Surrogate-model predictions for possibly hypothetical materials.

## fluorite calcium difluoride, substitutional Y impurity at the Ca site
ML-HSE06 hybrid DFT results
remark: further charges may be stable
transition level below conduction band (+1/0): 0.87 eV

## Ca3GeO [Pm-3m, No. 221], substitutional Cl impurity at the O site
ML-HSE06 hybrid DFT results
remark: further charges may be stable
transition level below conduction band (+1/0): 0.00 eV

## CsAsH2Br8 [P-1], interstitial H
ML-r2SCAN+rVV10 with HSE06 band edges results
remark: further charges may be stable
transition level below conduction band (+1/0): 0.82 eV

## CaMg2Sb2 [P-3m1, No. 164], substitutional La impurity at the Ca site
ML-r2SCAN+rVV10 with HSE06 band edges results
remark: further charges may be stable
transition level below conduction band (+1/0): 0.06 eV

## copper zinc tin selenide [I-4, No. 82], antisite Zn on the Cu sublattice
ML-r2SCAN with HSE06 band edges results
remark: further charges may be stable
transition level below conduction band (+1/0): 0.00 eV

## BaTe2O3 [P4_12_12, No. 92], O interstitial
ML-HSE06 hybrid DFT results
remark: further charges may be stable
transition level below conduction band (+1/0): 2.33 eV

## yttrium vanadate [I4_1/a, No. 88], interstitial H
ML-HSE06 hybrid DFT results
remark: further charges may be stable
transition level below conduction band (+1/0): 1.67 eV

## InAlN2 [Pna21], Si on Al's site
ML-HSE06 hybrid DFT results
remark: further charges may be stable
transition level below conduction band (+1/0): 0.03 eV

## Ga3AlN4 [P-43m, No. 215], N-site vacancy
ML-r2SCAN with HSE06 band edges results
remark: further charges may be stable
transition level below conduction band (+1/0): 0.31 eV

## hafnon (hafnium(IV) silicate), substitutional P impurity at the Si site
ML-HSE06 hybrid DFT results
remark: further charges may be stable
transition level below conduction band (+1/0): 1.21 eV

## Li4UO5 [I4/m, No. 87], substitutional Zn impurity at the Li site
ML-HSE06 hybrid DFT results
remark: further charges may be stable
transition level below conduction band (+1/0): 1.15 eV

## BaZn(BO3)F [P-6, No. 174], substitutional N impurity at the O site
ML-HSE06 hybrid DFT results
remark: further charges may be stable
transition level below conduction band (+1/0): 4.82 eV

## MgZrN2 [R-3m, No. 166], interstitial H
ML-r2SCAN with HSE06 band edges results
remark: further charges may be stable
transition level below conduction band (+1/0): 0.00 eV

## Ag2In2Te3S [C2, No. 5], substitutional As impurity at the Te site
ML-HSE06 hybrid DFT results
remark: further charges may be stable
transition level below conduction band (+1/0): 1.16 eV

## Rb2Li14Pb3O14 [Immm, No. 71], substitutional Ce impurity at the Pb site
ML-r2SCAN with HSE06 band edges results
remark: further charges may be stable
transition level below conduction band (+1/0): 2.71 eV

## dialuminium titanium pentaoxide [Cmcm, No. 63], substitutional N impurity at the O site
ML-r2SCAN with HSE06 band edges results
remark: further charges may be stable
transition level below conduction band (+1/0): 3.59 eV